Machine-learning estimates, not calculations

Al3Sc(111) on Nb2C(01−12) (anti-CdI2 structure); ML-r²SCAN+rVV10 (remark: this method has passed no lab check, and failed one on pairs that react); W_sep 2.95 J/m2
Sm(0001)/Mg2Ge(110) interface; ML-r²SCAN+rVV10 (remark: this method failed a lab check: work of separation); W_sep 1.73 J/m2
ZnGa2S4(100)/CaSb2O6(10-12) interface; ML-r²SCAN+rVV10; W_sep 0.96 J/m2
Pm-3m TbMg(111) on P42/mnm MgF2(101); ML-r²SCAN+rVV10 (remark: this method failed a lab check: work of separation); W_sep 1.11 J/m2
bcc W(111)/TlSbTe2(0001) interface; ML-r²SCAN+rVV10 (remark: this method failed a lab check: work of separation); W_sep 1.53 J/m2
TiC(100)/RuSb2(101) interface; ML-r²SCAN+rVV10 (remark: this method failed a lab check: work of separation); W_sep 1.76 J/m2
hexagonal CdS(10-10)/HoN(100) interface; ML-r²SCAN+rVV10; W_sep 0.77 J/m2
P63/mmc Zr(0001) on Fm-3m Co2MnGe(100); ML-r²SCAN+rVV10; W_sep 4.94 J/m2
AuBr(001)/Ag2O(100) interface; ML-r²SCAN+rVV10; W_sep 0.62 J/m2
Rh2P(111)/YB12(111) interface; ML-r²SCAN+rVV10; W_sep 3.37 J/m2
Cmcm ZrGe2(010) on Pnma NaMgF3(101); ML-r²SCAN+rVV10 (remark: this method failed a lab check: work of separation); W_sep 1.08 J/m2
Nb(111)/HfC(100) interface; ML-r²SCAN+rVV10; W_sep 3.38 J/m2
InI(001)/PbSe(100) interface; ML-r²SCAN+rVV10; W_sep 0.34 J/m2
HfSi(001)/hexagonal ZnS(0001)A [4H polytype] interface; ML-r²SCAN+rVV10 (remark: this method failed a lab check: work of separation); W_sep 1.62 J/m2
fcc Co(111)/tetragonal MoO2(101) interface; ML-r²SCAN+rVV10; W_sep 2.25 J/m2
La(001) on MoSi2(110) (molybdenum disilicide structure); ML-r²SCAN+rVV10 (remark: this method has passed no lab check, and failed one on pairs that react); W_sep 2.58 J/m2
CuPd(110) deposited on Na2O(111) (antifluorite structure); ML-r²SCAN+rVV10 (remark: this method failed a lab check: a work of adhesion's change between two substrates); W_sep 0.7 J/m2
I4/mmm Pt2Si(112) on Im-3m Fe(100); ML-r²SCAN+rVV10; W_sep 3.68 J/m2
YbSi2(11-20)/V3Sb(100) interface; ML-r²SCAN+rVV10; W_sep 2.73 J/m2
Immm CsS(011) on R-3m KNdS2(10-14); ML-r²SCAN+rVV10; W_sep 0.29 J/m2
PdCu3(110)/K2MgH4(001) interface; ML-r²SCAN+rVV10 (remark: this method failed a lab check: work of separation); W_sep 0.91 J/m2
NdSe(100)/HfH2(101) interface; ML-r²SCAN+rVV10; W_sep 1.2 J/m2
FeRh(100)/Ni2In3(10-10) interface; ML-r²SCAN+rVV10; W_sep 3.32 J/m2
I4/m Ti5Se4(100) on Fd-3m Ti2C(110); ML-r²SCAN+rVV10; W_sep 2.03 J/m2